Estimates from a network trained on simulations for known or invented materials:

ML-r2SCAN predicts that Al$_{4}$Sc$_{3}$Sn$_{4}$ (Pm) has a permittivity at 633 nm (ε1) of -6.6.
ML-r2SCAN+rVV10 gives AsCl$_{4}$La$_{5}$ (Immm) a permittivity at 633 nm (ε1) of -0.9.
ML-r2SCAN predicts that GeMn$_{6}$Pd$_{6}$ (Immm) has a permittivity at 633 nm (ε1) of 1.4.
ML-r2SCAN gives Mg4ZrZn (P4/mmm) a permittivity at 633 nm (ε1) of -6.6.
ML-r2SCAN predicts that Cr2MoGa (Fm-3m) has a permittivity at 633 nm (ε1) of 14.5.
ML-r2SCAN gives AgGa$_{2}$Zr (Cmcm) a permittivity at 633 nm (ε1) of 4.1.
ML-r2SCAN predicts that Ca$_{2}$O$_{8}$Rb$_{4}$Sc$_{4}$Ta$_{3}$ (R3m) has a permittivity at 633 nm (ε1) of 2.6.
ML-r2SCAN gives CCa$_{2}$CuPd (P4/mmm) a permittivity at 633 nm (ε1) of 0.0.
ML-r2SCAN predicts that Ho$_{2}$Pd$_{5}$Pt$_{5}$ (C2/m) has a permittivity at 633 nm (ε1) of -4.6.
ML-r2SCAN predicts that Ca3Ge2 (Pnma) has a permittivity at 633 nm (ε1) of 11.2.
ML-r2SCAN predicts that Ag$_{4}$In$_{8}$Sc (I4/mmm) has a permittivity at 633 nm (ε1) of -20.7.
ML-r2SCAN predicts that ordered In$_{6}$Si$_{0.5}$Sn$_{0.5}$Ag$_{2}$ (P$\bar{6}$2m) has a permittivity at 633 nm (ε1) of -32.3.
ML-r2SCAN predicts that Ca$_{2}$Er$_{3}$Te$_{6}$ (C2/m) has a permittivity at 633 nm (ε1) of 7.8.
ML-r2SCAN gives TiRu2P2 (P21/m) a permittivity at 633 nm (ε1) of 9.8.
ML-r2SCAN+rVV10 predicts that BiCs$_{2}$Pb (Pbcm) has a permittivity at 633 nm (ε1) of 9.0.
ML-r2SCAN gives Ba$_{3}$La$_{2}$P$_{9}$Pd$_{4}$ (R$\bar{3}$m) a permittivity at 633 nm (ε1) of 9.5.
ML-r2SCAN gives La$_{2}$Mg$_{2}$Zn (P4/nmm) a permittivity at 633 nm (ε1) of -12.4.
ML-r2SCAN gives Y4Al4Cd4Pd3Pb (R3m) a permittivity at 633 nm (ε1) of -1.2.
ML-r2SCAN predicts that Ni2AuSn (Pc) has a permittivity at 633 nm (ε1) of -3.4.
ML-r2SCAN predicts that SiCu (Pm-3m) has a permittivity at 633 nm (ε1) of -17.2.
ML-r2SCAN+rVV10 gives Y3Bi2As (P-3m1) a permittivity at 633 nm (ε1) of 9.3.
ML-r2SCAN gives Al$_{12}$FeGa$_{2}$Pd$_{3}$ (I4$_{1}$/amd) a permittivity at 633 nm (ε1) of 3.7.
ML-r2SCAN gives Li$_{4}$Sr$_{3}$Zn$_{4}$ (Immm) a permittivity at 633 nm (ε1) of -12.2.
ML-r2SCAN gives Ir$_{6}$La$_{12}$Rh (R$\bar{3}$) a permittivity at 633 nm (ε1) of 0.8.
ML-r2SCAN predicts that ScTa$_{5}$ (P$\bar{6}$2m) has a permittivity at 633 nm (ε1) of -2.9.
ML-r2SCAN gives AuRhW (Imm2) a permittivity at 633 nm (ε1) of 7.0.
ML-r2SCAN gives Si$_{2}$SrV (Cmcm) a permittivity at 633 nm (ε1) of 6.9.
ML-r2SCAN gives Th4GaCTl (Cmcm) a permittivity at 633 nm (ε1) of -1.7.
ML-r2SCAN predicts that AlAuCoZn (P$\bar{3}$m1) has a permittivity at 633 nm (ε1) of -1.8.
ML-r2SCAN predicts that IrSn$_{6}$Y$_{2}$ (Cmmm) has a permittivity at 633 nm (ε1) of -0.3.
ML-r2SCAN predicts that Ge$_{2}$Pt$_{7}$Y (I4/mmm) has a permittivity at 633 nm (ε1) of 5.0.
ML-r2SCAN gives Ag$_{9}$In$_{2}$Sn (P4/mmm) a permittivity at 633 nm (ε1) of -19.2.